Machine-learning estimates, not calculations

Formula  Space group  System  Functional  Complex binding energy ((N_O–Se_O)^+ formed from N_O^- + Se_O^2+, isolated defects minus complex) [eV]
monoclinic HfO2  P21/c  N on O's site next to Se on O's site  surrogate HSE06  1.85